Properties predicted by machine learning for real and hypothetical materials.

ML-r²SCAN+rVV10 with HSE06 band edges run on P63/mmc YCuO2(10-10) on R-3m Ba3As2O8(01-12) finished: valence band step from Ba3As2O8 to YCuO2 = 2.5 eV
ML-r²SCAN+U run on Sm2Tm3Ni5O15 in Pm (remark: 4f levels left out) finished: predicted band gap E_g = 0.0 eV
ML-r2SCAN run on Ta5W4Pt in P4/mmm finished: enthalpy of formation = -0.2 eV per atom
ML-r²SCAN+rVV10 run on P-31m Ta2N(10-10) on R-3 MgPSe3(0001) (remark: this method failed a lab check) finished: work of separation W_sep = 2.1 J/m^2
ML-r2SCAN run on Fe3Ag9AuO10 in R32 finished: enthalpy of formation = -0.6 eV per atom
ML-r²SCAN+rVV10 with HSE06 band edges run on Ni(001) on Ta2O5(111) (B-type pentoxide structure) finished: n-type Schottky barrier = 1.1 eV
ML-r2SCAN run on Yb7BaPd8 in Pm-3m, (321) surface finished: E_surf = 1.0 J/m^2
ML-r2SCAN run on Hf in P63/mmc, isolated Bi solute atom finished: solution enthalpy referenced to the pure solute element = -0.2 eV
ML-r²SCAN+rVV10 with HSE06 band edges run on ZrSiTe–h-BN monolayer interface (remark: this method failed a lab check) finished: n-type Schottky barrier = 3.7 eV
ML-HSE06 run on K6HgCl8 in Fm-3m finished: predicted band gap E_g = 4.3 eV
ML-r2SCAN run on amorphous Al-Sc-Hf-Si-O (cation ratio Al:Sc:Hf:Si = 62:27:8:3) (remark: a learned potential made the glass) finished: zero-frequency dielectric constant = 12
ML-r²SCAN+rVV10 run on HoNiSClO5 in P-1, (0 0 1)-oriented surface finished: E_surf = 0.4 J/m^2
ML-r2SCAN run on La12YSn2VO24 in R-3 finished: m_h = 9 m_0
ML-r²SCAN+rVV10 run on Ba3GeS in Imma finished: m_h = 0.6 m_0
ML-r2SCAN run on Cd2W(CN)6 in P-31m finished: bulk modulus B_0 = 59 GPa
ML-r²SCAN, with HSE06's ε∞ run on Na8Ti5O14 in P-1 finished: total (electronic + ionic) dielectric constant = 15
ML-r²SCAN with HSE06 band edges run on ScZn12 on InP(001) (remark: this method failed a lab check) finished: n-type Schottky barrier = 0.2 eV
ML-HSE06 run on Fr2SrCdAt6 in P21/c finished: predicted band gap E_g = 2.6 eV
ML-r²SCAN+rVV10 run on Pnma YScO3(100) on F-43m ZnSe(111)B, fit 4 (remark: this method failed a lab check) finished: work of separation W_sep = 1.0 J/m^2
ML-HSE06 run on Mn3In2Cu9Te3O24 in P-31m finished: predicted band gap E_g = 1.5 eV
ML-r²SCAN with HSE06 band edges run on MnCoSi on β-Ga2O3(010) (remark: this method failed a lab check) finished: n-type Schottky barrier = 0.6 eV
ML-r2SCAN run on UPu2S5 in Pnma finished: enthalpy of formation = -2.1 eV per atom
ML-r²SCAN+rVV10 with HSE06 band edges run on Ta2B(101)/BaMgF4(010) (remark: this method failed a lab check) finished: n-type Schottky barrier = 1.9 eV
an ML model of a learned potential run on amorphous Si-Ta-Sr-Y-O (cation ratio Si:Ta:Sr:Y = 50:32:10:8) finished: dens. = 4.4 g cm⁻³
ML-r²SCAN with HSE06 band edges run on Mg3La deposited on AlGaN2(000-1) (remark: this method failed a lab check) finished: n-type Schottky barrier = 1.5 eV
an ML model of a dielectric-dependent hybrid + spin-orbit coupling run on BiScO3–PbTi0.75Zr0.25O3 heterointerface (substrate: SrTiO3(001)) (remark: this method failed a lab check) finished: valence band step from PbZr0.25Ti0.75O3 to BiScO3 = -0.1 eV
ML-r²SCAN+rVV10 run on Li2CoCu4C9N6O2 in P21/c finished: electron band mass = 7 m_0
ML-r2SCAN run on Mg3BeS4 in I-42m finished: total (electronic + ionic) dielectric constant = 7
ML-r²SCAN+rVV10 run on amorphous Hf-La-Al-O (cation ratio Hf:La:Al = 53:33:14) (remark: a learned potential made the glass) finished: formation energy = -3.7 eV per atom
ML-r²SCAN with HSE06 band edges run on LiScSe2 in Cc, vacant selenium site (remark: further charges may be stable) finished: charge-state transition level (+1/0) referenced to the VBM = 1.9 eV
ML-r2SCAN run on amorphous Al29.6B7.8P6.1O26.5N29.9 (remark: a learned potential made the glass) finished: zero-frequency dielectric constant = 8
ML-r²SCAN with HSE06 band edges run on Na7CuMo4O16 in P2/m, sodium-on-copper antisite (remark: further charges may be stable) finished: charge-state transition level (+1/0) referenced to the VBM = 0.5 eV